Compound & Functional & Remark & Separation energy per unit area [J/m2] \\
\hline
stack of two TcNiTe4 monolayers & ML-r²SCAN+rVV10 & this method failed a lab check & 0.450 \\